Surrogate-model predictions

Q: What does surrogate r2SCAN+rVV10 give for the TiGa$_{3}$ (112) [I4/mmm]/Pt$_{3}$Si (11$\bar{1}$) [C2/m] interface?
A: The ideal work of separation is 3.3 J/m^2.

Q: What does surrogate r2SCAN+rVV10 give for Mg(0001) on TiSi2(010) (C49 structure) (remark: this method has passed no lab check, and failed one on pairs that react)?
A: The ideal work of separation is 1.8 J/m^2.